Neural-network predictions for known or invented materials

| compound | symmetry | case | theory | remark | result |
|---|---|---|---|---|---|
| Y0.8Sr0.2O1.4/GaN stack | - | - | ML-r2SCAN with hybrid band edges | a learned potential made the glass; this method failed a lab check | CBO (Y0.8Sr0.2O1.4 relative to GaN) 1.44 eV |
| Cu4 Se4 Zr1 | I-42m | - | ML-r²SCAN | - | static dielectric constant κ 9.8 |
| largely disordered Ir3Tl on amorphous Al2O3 | - | - | ML-r²SCAN | a learned potential made the glass | unrelaxed work of separation 0.86 J m-2 |
| As4 Be1 Si2 Zn1 | I-4 | Hg substituting for Be | an ML model of the study of a defect (r2SCAN, against HSE06's band edges) | further charges may be stable | defect formation enthalpy at mid-gap E_F under the growth conditions most favourable to the defect 0.30 eV |
| Mn2Ge5 | P63/mmc | (11-22) surface | ML-r²SCAN | - | E_surf 0.80 J m-2 |
| Cd3 La1 N5 Sb2(11-3) surface | Pc | - | ML-BEEF-vdW, on RPBE's structures | - | E_ads of OH (BEEF-vdW) -0.35 eV |
| InAlAs2(001) with a Pt2Ge overlayer | - | - | ML-r2SCAN with HSE06 band edges | this method failed a lab check | n-type Schottky barrier 0.65 eV |
| Ge1 Mg1 Na2 Te4 | I-42m | - | ML-r2SCAN+rVV10 | - | lattice contribution to the thermal conductivity at room temperature (directional average, single isotope per element, r2SCAN + BTE) 0.69 W/m·K |